Estimates, from a fitted model

For each compound: ML-estimated formation energy [eV per atom]; ML-estimated modulus of elasticity [GPa]; ML-estimated melting temperature T_m [kelvin]
MgH6SeO7 -1.32 51 634
Y0.1Al0.9N -1.63 254 2292
Ga6ReO11 -2.08 197 1704
La3Sc9Te2O24 -3.42 208 2254
BePIBr2F8 -2.04 17.5 394
RbCl0.96Br0.04 -2.25 19.3 958
DyCo2Sb -0.54 147 1589
Eu0.71Ba0.29O -3.11 122 2149
Rb2PbI4 -1.19 15.6 776
NaCs2F3 -2.90 33.7 884
Dy2Cr2Re12Ge21C3 -0.15 231 1683
YGeF7 (space group P21) -3.46 69 891
Na3AlO3 -2.39 80 1359
Pt3P5 (space group P21/c, no. 14) -0.65 238 1566
Sr2MnN2 -0.78 90 1458
Cs2IrBr6 -1.19 14.7 783